Crystal & Symmetry & Functional & Remark & ω_max(Γ) [1/cm] \\
\hline
PrScSiO5 & P1 & ML-r2SCAN & without LO-TO splitting & 956 \\
Ba4In2Te2S5 & P4/mbm & ML-r2SCAN+rVV10 & without LO-TO splitting & 351 \\
SrZrSiO5 & Cmcm & ML-r2SCAN & without LO-TO splitting & 1004 \\
C6H12PON3 & R3m & ML-HSE06 & without LO-TO splitting & 3303 \\